Q: What does ML-r²SCAN give for orthorhombic CFe10Ga3La [Fmm2]?
A: The magnitude of the spin polarisation P at the Fermi energy is 25.6 %.

Task: estimate the ML-r2SCAN+rVV10 result for VInTe2WSe4 [P3m1].
Answer: electron mass m* in the basal (ab) plane 1.14 m_0

Task: estimate the ML-r²SCAN result for monoclinic Ag2Ga2Hf7 [C2/m].
Answer: average interband contribution to Im(ε) in the 800–2500 nm range 38.8

Task: estimate the ML-r²SCAN result for orthorhombic C2CoTa4 [Cmcm].
Answer: absorption cross section per unit volume of a small sphere in water from 400 to 700 nm 12.9 μm²/μm³